## BaGaGe (space group R3), one gallium and one germanium atom with their lattice sites swapped, charge: 0
ML-DFT (r2SCAN) results
formation energy of a pair of neighbouring anti-site defects: 0.1 eV

## BaYCuSeI2O7 (space group Imm2)
ML-hybrid DFT (HSE06) results
high-frequency relative permittivity: 3.8

## TiY3S4 (space group Pm-3m)
ML-DFT (r2SCAN) results
G: 53 GPa

## amorphous Ga64Al36 oxynitride with 38% N
ML-hybrid DFT (HSE06) results
remark: a learned potential made the glass
predicted band gap including tail states: 3.3 eV

## single-layer MoTe2 contacted by Ga(010)
ML-r²SCAN+rVV10 results
unrelaxed separation energy per unit area: 0.6 J/m^2

## film of ScNi on AlGaN2(0001)
ML-DFT (r2SCAN) results
interfacial energy per unit area (γ_int): -0.6 J/m^2

## Cd4ZnTe5 (space group R3m), Li substituting for Cd, at the defect's most favorable μ limit
ML-r²SCAN+rVV10 with HSE06 band edges results
remark: further charges may be stable
midgap formation energy: 0.1 eV

## NaLi3TiTeSe3 (space group P21)
ML-HSEsol results
predicted energy gap: 2.7 eV

## C6H12Cl2CaSe2 (space group Cmc21), (010) surface, from the bulk band edges
ML-r²SCAN+rVV10 results
ionization energy: 5.3 eV

## GdCoO3 (space group Pnma)
ML-hybrid DFT (HSE06) results
predicted energy gap: 3.1 eV

## SiO2/HfO2 (amorphous, oxide dipole layer with Ba/Li = 75/25)
ML-DFT (r2SCAN) results
remark: a learned potential made the glass; this method failed a lab check; the HfO2 is largely crystalline
ΔV_T: -1.30 V

## metallic silver, isolated Ti solute atom
ML-DFT (r2SCAN) results
solution energy referenced to the solute's elemental chemical potential: 0.6 eV

## single-layer PbI2 contacted by TiTe2
ML-r²SCAN+rVV10 results
unrelaxed separation energy per unit area: 0.2 J/m^2

## manganese gallium nitride (space group R-3m)
ML-DFT (r2SCAN) results
predicted energy gap: 0.0 eV

## Fm-3m LiF(100) on P63/mmc Hf(0001)
ML-r²SCAN+rVV10 results
remark: this method failed a lab check
ideal work of separation (W_sep): 0.8 J/m^2

## Ag2MgSnS4 (space group I-4), Sr on Ag's site
ML-hybrid DFT (HSE06) results
remark: further charges may be stable
charge-state transition level (0/+1) referenced to the VBM: 1.9 eV